Estimated by a model fitted to DFT

We ran estimated r2SCAN+rVV10 on Fm-3m YP(100) on R-3m Al4C3(0001) (remark: this method failed a lab check: work of separation) and found that its interface separation energy is 0.86 J/m2.